Machine-learning estimates, not calculations

{"formula": "cubic potassium tantalate (110) on top of rhombohedral NaInS2(10-14)", "xc": "surrogate r²SCAN+rVV10", "work of separation per unit area [J/m²]": 0.6}
{"formula": "Fm-3m LaTe(100) on P212121 KAs(001)", "xc": "surrogate r²SCAN+rVV10", "remark": "this method failed a lab check: work of separation", "work of separation per unit area [J/m²]": 0.4}
{"formula": "tetragonal SrGa4(103) on top of monoclinic CuAl(11-2)", "xc": "surrogate r²SCAN+rVV10", "work of separation per unit area [J/m²]": 1.9}
{"formula": "monoclinic zirconium tritelluride (001) on top of ferroelectric orthorhombic hafnium oxide (110)", "xc": "surrogate r²SCAN+rVV10", "remark": "this method failed a lab check: work of separation", "work of separation per unit area [J/m²]": 0.6}
{"formula": "bcc molybdenum(110) on top of fluorite thorium dioxide (110)", "xc": "surrogate r²SCAN+rVV10", "remark": "this method failed a lab check: work of separation", "work of separation per unit area [J/m²]": 1.3}
{"formula": "Pnma IrGe(011) on Immm Rb2PtS2(001)", "xc": "surrogate r²SCAN+rVV10", "remark": "this method failed a lab check: work of separation", "work of separation per unit area [J/m²]": 0.6}
{"formula": "monoclinic tantalum diarsenide (20-1) on top of cubic trimolybdenum silicide (110)", "xc": "surrogate r²SCAN+rVV10", "work of separation per unit area [J/m²]": 3.5}
{"formula": "Pb(111) on PtCoO2(11−20) (delafossite structure)", "xc": "surrogate r²SCAN+rVV10", "remark": "this method has passed no lab check, and failed one on pairs that react", "interface separation energy [J/m²]": 1.7}
{"formula": "orthorhombic nickel monosilicide (001) on top of tetragonal tin dioxide (110)", "xc": "surrogate r²SCAN+rVV10", "remark": "this method failed a lab check: work of separation", "work of separation per unit area [J/m²]": 2.2}
{"formula": "I4/mcm W5Si3(101) on Pm-3m ScPt3(111)", "xc": "surrogate r²SCAN+rVV10", "work of separation per unit area [J/m²]": 4.2}
{"formula": "P63/mmc Mg(0001) on P4/mmm MnPt(101)", "xc": "surrogate r²SCAN+rVV10", "work of separation per unit area [J/m²]": 2.5}
{"formula": "interface between sodium(110) and lanthanum gallate (100)", "xc": "surrogate r²SCAN+rVV10", "remark": "this method failed a lab check: a work of adhesion's change between two substrates", "interface separation energy [J/m²]": 0.9}
{"formula": "MAX-phase Ti2AlN(0001) on top of C15 YRh2(110)", "xc": "surrogate r²SCAN+rVV10", "work of separation per unit area [J/m²]": 4.6}
{"formula": "cubic carbon(100) on top of hexagonal magnesium telluride (11-20)", "xc": "surrogate r²SCAN+rVV10", "work of separation per unit area [J/m²]": 2.4}
{"formula": "orthorhombic Nb2B3(111) on top of bcc molybdenum(110)", "xc": "surrogate r²SCAN+rVV10", "work of separation per unit area [J/m²]": 4.4}
{"formula": "α-Pt2Si(100) on top of pyrite-type palladium diarsenide (100)", "xc": "surrogate r²SCAN+rVV10", "work of separation per unit area [J/m²]": 2.1}
{"formula": "tetragonal pentavanadium trisilicide (101) on top of monoclinic Ta2Te3(20-1)", "xc": "surrogate r²SCAN+rVV10", "work of separation per unit area [J/m²]": 1.5}
{"formula": "cubic Co2MnSi(110) on top of bcc tantalum(111)", "xc": "surrogate r²SCAN+rVV10", "work of separation per unit area [J/m²]": 4.3}
{"formula": "rhombohedral SrSn2As2(0001) on top of cubic FeNi3(111)", "xc": "surrogate r²SCAN+rVV10", "work of separation per unit area [J/m²]": 1.7}
{"formula": "hexagonal yttrium diboride (10-11) on top of cubic erbium antimonide (100)", "xc": "surrogate r²SCAN+rVV10", "work of separation per unit area [J/m²]": 1.5}
{"formula": "hexagonal technetium(0001) on top of rhombohedral sodium yttrium sulfide (0001)", "xc": "surrogate r²SCAN+rVV10", "remark": "this method failed a lab check: work of separation", "work of separation per unit area [J/m²]": 0.5}
{"formula": "Pnma Co2Si(100) on C2/m NbSb2(20-1)", "xc": "surrogate r²SCAN+rVV10", "work of separation per unit area [J/m²]": 3.4}
{"formula": "rhombohedral Bi2Te2Se(0001) on top of monoclinic indium germanate (010)", "xc": "surrogate r²SCAN+rVV10", "work of separation per unit area [J/m²]": 0.4}
{"formula": "orthorhombic hafnium disilicide (021) on top of rhombohedral bismuth triiodide (01-12)", "xc": "surrogate r²SCAN+rVV10", "remark": "this method failed a lab check: work of separation", "work of separation per unit area [J/m²]": 0.6}
{"formula": "interface between gold(111) and zinc blende-structured boron nitride (110)", "xc": "surrogate r²SCAN+rVV10", "remark": "this method failed its lab check", "interface separation energy [J/m²]": 0.7}
{"formula": "Pnma Cr3C(001) on Pnma Sr2Sn(101)", "xc": "surrogate r²SCAN+rVV10", "remark": "this method failed a lab check: work of separation", "work of separation per unit area [J/m²]": 2.6}
{"formula": "C15 HfMo2(100) on top of cubic TmAu(100)", "xc": "surrogate r²SCAN+rVV10", "work of separation per unit area [J/m²]": 3.6}
{"formula": "monoclinic Ni3Sn4(001) on top of rhombohedral silver indium oxide (01-12)", "xc": "surrogate r²SCAN+rVV10", "remark": "this method failed a lab check: work of separation", "work of separation per unit area [J/m²]": 1.2}
{"formula": "rock-salt sodium iodide (110) on top of orthorhombic lanthanum chromite (001)", "xc": "surrogate r²SCAN+rVV10", "work of separation per unit area [J/m²]": 0.6}
{"formula": "Bi(0001) on PbO(001) (litharge structure)", "xc": "surrogate r²SCAN+rVV10", "remark": "this method failed a lab check: a work of adhesion's change between two substrates", "interface separation energy [J/m²]": 0.3}
{"formula": "Al3Sc(111) on MgTiO3(0001) (ilmenite structure)", "xc": "surrogate r²SCAN+rVV10", "remark": "this method failed a lab check: a work of adhesion's change between two substrates", "interface separation energy [J/m²]": 1}
{"formula": "hexagonal niobium disilicide (10-10) on top of fcc platinum(111)", "xc": "surrogate r²SCAN+rVV10", "work of separation per unit area [J/m²]": 4.5}